ML estimates:

We ran ML-r2SCAN+rVV10 on a (01-18)-oriented ordered Mg0.5Zn0.5S surface in R32 and found that its estimated surface band gap is 3.11 eV.
When a (0001)-oriented Y3LiSnS7 surface in P63 is calculated with ML-r2SCAN, the estimated surface band gap is 1.95 eV.
When a (201)-oriented In2Ge3S7 surface in P21/m is calculated with ML-r2SCAN, the estimated surface band gap is 0.92 eV.
When a (001)-oriented sodium plumbite surface in Pbcn is calculated with ML-r2SCAN, the estimated surface band gap is 2.56 eV.
When the (301) surface of Ca3InP3 in Pnma is calculated with ML-r2SCAN, the estimated surface band gap is 0.89 eV.
We ran ML-r2SCAN+rVV10 on a (111)-oriented K2PoI6 surface in Fm-3m and found that its estimated surface band gap is 1.69 eV.
We ran ML-r2SCAN on a (001)-oriented C14H13CuN3OS surface in P-1 and found that its estimated surface band gap is 1.00 eV.
When a (111)-oriented Na2PdBr4 surface in P4/mmm is calculated with ML-r2SCAN+rVV10, the estimated surface band gap is 1.09 eV.
We ran ML-r2SCAN on the (110) surface of Ga7InO12 in P-1 and found that its estimated surface band gap is 2.67 eV.
When a (100)-oriented YInGa2S6 surface in C2/c is calculated with ML-r2SCAN, the estimated surface band gap is 1.57 eV.
We ran ML-r2SCAN on a (010)-oriented Lu4W3S3O24 surface in P-1 and found that its estimated surface band gap is 3.74 eV.
When a (10-10)-oriented CaTaSbO6 surface in P-31c is calculated with ML-r2SCAN, the estimated surface band gap is 3.23 eV.